Q: What does ML-HSE06 + spin-orbit coupling give for Zn0.125Mg0.875S/AlSb on InAs(001) (remark: this method failed a lab check)?
A: The CBM of AlSb relative to Zn0.125Mg0.875S is 0.38 eV.

Task: estimate the ML-HSE06 + spin-orbit coupling result for InGaAs (In content 87.5%)/InAlAs (In content 6.25%) on a (001) InP substrate (remark: this method failed a lab check).
Answer: CBM of In0.0625Al0.9375As relative to In0.875Ga0.125As 0.83 eV